Q: What does ML-r2SCAN give for the (001) surface of Y-Co-Zn compound YCo2Zn4 in I4/mmm?
A: The surface energy per unit area is 1.47 J m-2.

Task: estimate the ML-r2SCAN result for the (011) surface of Tb-Au-Ga compound TbAuGa2 in Cmcm.
Answer: surface energy per unit area 1.12 J m-2

Task: estimate the ML-r2SCAN+rVV10 result for the (21-30) surface of Zn5Hg5Te6Se4 in P63mc.
Answer: surface energy per unit area 0.33 J m-2

Q: What does ML-r2SCAN give for the (213) surface of CdRb2SiTe4 in I-42m?
A: The surface energy per unit area is 0.26 J m-2.

Task: estimate the ML-r2SCAN result for the (331) surface of molybdenum manganese carbide Mo2Mn2C in Fd-3m.
Answer: surface energy per unit area 2.49 J m-2

Q: What does ML-r2SCAN+rVV10 give for the (0001) surface of As2Eu3Se8 in R-3c?
A: The surface energy per unit area is 0.32 J m-2.

Task: estimate the ML-r2SCAN result for the (510) surface of Ir-Ru compound Ir4Ru in C2/m.
Answer: surface energy per unit area 2.60 J m-2

Task: estimate the ML-r2SCAN result for the (001) surface of CaTi2ZrN4 in P21/m.
Answer: surface energy per unit area 1.17 J m-2